Surrogate-model predictions

LaCuO₃(011̄2)/PbI₂(0001) stack | surrogate r2SCAN+rVV10 (remark: this method failed a lab check: work of separation) | work of separation 0.36 J m-2
CuInSe₂(101)/AlInAs₂(100) [zincblende (110)] stack | surrogate r2SCAN+rVV10 | work of separation 0.75 J m-2
Fm-3m Th(100) on Cmcm HfSi2(001) | surrogate r2SCAN+rVV10 | work of separation 2.75 J m-2
I4/mmm In(101) on P4/nmm SrTiN2(001) | surrogate r2SCAN+rVV10 (remark: this method failed a lab check: work of separation) | work of separation 0.78 J m-2
C2/c Nb2O5(001) on P42/mnm SnO2(100) | surrogate r2SCAN+rVV10 | work of separation 1.03 J m-2
Ag(100)/TmOI(001) stack | surrogate r2SCAN+rVV10 (remark: this method failed a lab check: work of separation) | work of separation 0.56 J m-2
Li(100)/Ti₂O(101̄0) stack | surrogate r2SCAN+rVV10 | work of separation 1.89 J m-2
P4/mmm FePd(101) on I4122 CdAs2(100) | surrogate r2SCAN+rVV10 (remark: this method failed a lab check: work of separation) | work of separation 1.73 J m-2
Pm-3m K3OI(100) on Fd-3m Gd2Ti2O7(100) | surrogate r2SCAN+rVV10 | work of separation 1.47 J m-2
Cr(110)/CaO₂H₂(0001) stack | surrogate r2SCAN+rVV10 (remark: this method failed a lab check: work of separation) | work of separation 0.47 J m-2
AlB2-type YSi₂(101̄0)/TiAl(101) stack | surrogate r2SCAN+rVV10 | work of separation 2.6 J m-2
Pm-3m HoHg(100) on Fm-3m Cu(111) | surrogate r2SCAN+rVV10 | work of separation 2.96 J m-2
TiN(100)/LaZn₅(101̄0) stack | surrogate r2SCAN+rVV10 | work of separation 1.28 J m-2
Na₂Se(111)/RuAl₂(101) stack | surrogate r2SCAN+rVV10 | work of separation 0.54 J m-2
Pm-3m YPt3(110) on Fm-3m PbS(100) | surrogate r2SCAN+rVV10 (remark: this method failed a lab check: work of separation) | work of separation 2.08 J m-2
V₂O₅(001)/Sr₂NI(0001) stack | surrogate r2SCAN+rVV10 | work of separation 0.15 J m-2